Machine-learning estimates, not calculations

At the estimated r2SCAN+rVV10 level, a K (110) coating on scheelite-structured SrMoO₄ (001) (remark: this method failed a lab check: a work of adhesion's change between two substrates) shows a work of separation of 0.52 J/m².
According to estimated r2SCAN+rVV10, 1T-PdTe₂ (0001)/monoclinic Co₂Al₉ (101) has a work of separation of 1.66 J/m².
According to estimated r2SCAN+rVV10, Fd-3m HfMo2(110) on Fm-3m CoSi2(110) has a work of separation of 5.06 J/m².
At the estimated r2SCAN+rVV10 level, hexagonal FeSn (101̄0)/cubic BaNbO₃ (110) shows a work of separation of 0.97 J/m².
At the estimated r2SCAN+rVV10 level, cubic CaO (100)/eulytite-type Bi₄Ge₃O₁₂ (100) shows a work of separation of 0.74 J/m².
According to estimated r2SCAN+rVV10, tetragonal Ni₂B (110)/tetragonal Zr₃GeO₈ (001) (remark: this method failed a lab check: work of separation) has a work of separation of 1.7 J/m².
At the estimated r2SCAN+rVV10 level, orthorhombic FeB (110)/cubic TaN (100) shows a work of separation of 2.51 J/m².
According to estimated r2SCAN+rVV10, fcc Cu (110)/cubic Si (110) (remark: this method failed a lab check: work of separation) has a work of separation of 2.94 J/m².
According to estimated r2SCAN+rVV10, a Pd (001) coating on W5Si3-structured Mo₅Si₃ (101) (remark: this method has passed no lab check, and failed one on pairs that react) has a work of separation of 4.3 J/m².
At the estimated r2SCAN+rVV10 level, Fd-3m Pd13Te3(111) on Pm-3m NiAl(110) shows a work of separation of 3.15 J/m².
At the estimated r2SCAN+rVV10 level, P-3m1 MgI2(0001) on I41/amd TbVO4(100) shows a work of separation of 0.26 J/m².
According to estimated r2SCAN+rVV10, Fd-3m NdPt2(100) on I4/m Hf5Te4(100) has a work of separation of 1.67 J/m².